Estimates for ideal, clean interfaces

{"formula": "LaGa2(0001) deposited on Ga(111)", "xc": "ML-predicted r²SCAN+rVV10", "W_sep [J/m²]": 2.5}
{"formula": "Sn(101) deposited on Bi(01-12)", "xc": "ML-predicted r²SCAN+rVV10", "W_sep [J/m²]": 0.8}
{"formula": "PdCoO2(0001) deposited on FeAl3Si2(110)", "xc": "ML-predicted r²SCAN+rVV10", "W_sep [J/m²]": 5.1}
{"formula": "Im-3m Mo(110) on C2/m BiS2(10-1)", "xc": "ML-predicted r²SCAN+rVV10", "remark": "this method failed a lab check: work of separation", "W_sep [J/m²]": 3}
{"formula": "HoHg(110) deposited on LuMg(110)", "xc": "ML-predicted r²SCAN+rVV10", "W_sep [J/m²]": 2.4}
{"formula": "Ta2B(001) deposited on NbFeSb(100)", "xc": "ML-predicted r²SCAN+rVV10", "remark": "this method failed a lab check: work of separation", "W_sep [J/m²]": 4.1}
{"formula": "C2/m CoGe(110) on P21/m MoTe2(001)", "xc": "ML-predicted r²SCAN+rVV10", "W_sep [J/m²]": 1.2}
{"formula": "Mo3B2(201) deposited on YbHg(110)", "xc": "ML-predicted r²SCAN+rVV10", "W_sep [J/m²]": 2.9}
{"formula": "TiO2(001) (anatase structure) covered by Sb(0001)", "xc": "ML-predicted r²SCAN+rVV10", "remark": "this method failed a lab check: a work of adhesion's change between two substrates", "W_sep [J/m²]": 0.3}
{"formula": "LaCd(110) deposited on K2Te(111)", "xc": "ML-predicted r²SCAN+rVV10", "remark": "this method failed a lab check: work of separation", "W_sep [J/m²]": 0.4}
{"formula": "Li(100) deposited on polar orthorhombic ZrO2(100)", "xc": "ML-predicted r²SCAN+rVV10", "remark": "this method failed a lab check: work of separation", "W_sep [J/m²]": 1.6}
{"formula": "TiB(101) deposited on Bi2Te3(0001)", "xc": "ML-predicted r²SCAN+rVV10", "remark": "this method failed a lab check: work of separation", "W_sep [J/m²]": 2.6}